Rough figures, taken from calculations and perturbed at random.

[approximate r2SCAN] The diffusion activation energy for Cu migration by the vacancy mechanism in Ni (Fm-3m, fcc, on Ni's site, paired with a vacancy of Ni) is about 3.18 eV.
For vacancy-assisted diffusion of substitutional Mn on Ru sites in hcp Ru (No. 194), we find the approximate r2SCAN diffusion activation energy to be 4.43 eV.
For reference, the approximate r2SCAN diffusion activation energy for Zn migration by the vacancy mechanism in Ti (P63/mmc, hcp, on Ti's site, paired with a vacancy of Ti) is 3.2 eV.
For reference, the approximate r2SCAN diffusion activation energy for Mn migration by the vacancy mechanism in Ni (Fm-3m, fcc, on Ni's site, paired with a vacancy of Ni) is about 2.7 eV.
The diffusion activation energy for vacancy-assisted diffusion of substitutional Mg on W sites in bcc W (No. 229), according to approximate r2SCAN, is about 5.37 eV.
Result for vacancy-assisted diffusion of substitutional Pd on Co sites in hcp Co (No. 194), approximate r2SCAN level, diffusion activation energy: 3.0 eV.
For vacancy-assisted diffusion of substitutional Mg on Ir sites in fcc Ir (No. 225), we find the approximate r2SCAN diffusion activation energy to be 3.91 eV.
Approximate r2SCAN | vacancy-assisted diffusion of substitutional Cu on Ni sites in fcc Ni (No. 225) | diffusion activation energy | 2.56 eV
The approximate r2SCAN number for the diffusion activation energy of vacancy-assisted diffusion of substitutional Mn on W sites in bcc W (No. 229) is 5.71 eV.
What does approximate r2SCAN give for the diffusion activation energy of vacancy-assisted diffusion of substitutional Ga on Ni sites in fcc Ni (No. 225)? about 2.9 eV.
Note that the approximate r2SCAN diffusion activation energy for W migration by the vacancy mechanism in Ni (Fm-3m, fcc, on Ni's site, paired with a vacancy of Ni) is about 3.0 eV.
With approximate r2SCAN, the diffusion activation energy for vacancy-assisted diffusion of substitutional Mo on W sites in bcc W (No. 229) is 5.4 eV.
The table lists the approximate r2SCAN diffusion activation energy for vacancy-assisted diffusion of substitutional Si on Al sites in fcc Al (No. 225) as 1.2 eV.
With the approximate r2SCAN functional, the diffusion activation energy for vacancy-assisted diffusion of substitutional Re on Rh sites in fcc Rh (No. 225) works out to about 4.36 eV.
We report the approximate r2SCAN diffusion activation energy for vacancy-assisted diffusion of substitutional Al on Ta sites in bcc Ta (No. 229) as about 3.7 eV.
